- Al2Ga6SF7 (Pmc21): ML-r²SCAN unscreened plasma energy (minimum over polarisation directions) 0.28 eV
- Ba2Sr5Ca3Zn6Sn6 (P-3m1): ML-r²SCAN unscreened plasma energy (minimum over polarisation directions) 0.67 eV
- SrInTi (I41/amd): ML-r²SCAN unscreened plasma energy (minimum over polarisation directions) 1.01 eV
- Ba₂Ag₂Ge₃ (C2/m, monoclinic): ML-r²SCAN unscreened plasma energy (minimum over polarisation directions) 2.14 eV
- YbCoGa (Pnma, orthorhombic): ML-r²SCAN unscreened plasma energy (minimum over polarisation directions) 1.73 eV
- La₂Y₄Zn₃Ir₅ (Pmm2, orthorhombic): ML-r²SCAN unscreened plasma energy (minimum over polarisation directions) 2.42 eV
- Co₃Ag₁₀Sn₄Pt₁₅ (P2/c, monoclinic): ML-r²SCAN unscreened plasma energy (minimum over polarisation directions) 3.40 eV
- CaDyZrB₃Rh₄ (P2₁, monoclinic): ML-r²SCAN unscreened plasma energy (minimum over polarisation directions) 2.28 eV
- Al₂Zn₄GaCuPd₁₂ (P1̄, triclinic): ML-r²SCAN unscreened plasma energy (minimum over polarisation directions) 4.76 eV
- Er10Fe10SiC19 (P-3m1): ML-r²SCAN unscreened plasma energy (minimum over polarisation directions) 1.10 eV
- MgGaAlGe (Pm, monoclinic): ML-r²SCAN unscreened plasma energy (minimum over polarisation directions) 5.36 eV
- AlSi₃ (I4̄2d, tetragonal): ML-r²SCAN unscreened plasma energy (minimum over polarisation directions) 3.26 eV